Rough figures, taken from calculations and perturbed at random

approximate HSE06 predicts that a cadmium–carbon defect pair (Cd_Ga–C_Ga) in wurtzite GaN (P63mc) has a binding energy (positive if they attract) (between neutral defects) of 2.86 eV.

approximate HSE06 gives a carbon–carbon defect pair (C_O–C_O) in HfO2 (Pca21) (remark: the host may rearrange around C_O–C_O(+6); C_O–C_O(+6) may not be converged; C_O–C_O(+4) may not be converged; a level of C_O–C_O may be missing) a transition level above valence band (+6/+4) of 1.95 eV.